Estimated by a model fitted to DFT

1. Hf0.5Zr0.5O2 in hafnia's polar orthorhombic form, with Hf and Zr in alternate (001) planes, Fe at an interstitial site next to La occupying one Zr site: estimated HSE06 (remark: shallow levels aren't counted) 0/-1 thermodynamic level below the CBM 1.79 eV
2. α-Al2O3, substitutional Sn on the Al site and an extra Al atom between lattice sites on neighbouring sites: surrogate HSE06 binding energy, neutral complex from neutral partners 4.31 eV
3. zinc-blende SiC, Ge on Si's site next to O on C's site: ML-predicted HSE06 (remark: shallow levels aren't counted) +2/+1 level, VBM-referenced 1.73 eV
4. Si2N2O in Cmc21, sulfur on the oxygen site paired with a potassium interstitial: ML-HSE06 (remark: shallow levels aren't counted) ε(+2/+1) above the valence band maximum 0.13 eV
5. silicon, first-neighbour pair formed by an interstitial Na atom and an extra C atom between lattice sites: ML-predicted HSE06 (remark: shallow levels aren't counted) +1/0 level, VBM-referenced 0.59 eV
6. β-Ga2O3, interstitial F and the Ge_Ga substitutional defect on neighbouring sites: ML-predicted HSE06 energy gain upon Ge_Ga(+1) + F_i(0) → Ge_Ga–F_i(+1) -0.07 eV
7. rhombohedral LaAlO3, single Zn atom replacing Al in the first coordination shell of the Na_i defect: surrogate HSE06 (remark: shallow levels aren't counted) +1/0 thermodynamic level (from VBM) 0.51 eV
8. wurtzite BeO, V_O vacancy paired with a chlorine interstitial: ML-HSE06 Fermi-level-dependent binding energy at mid-gap 3.46 eV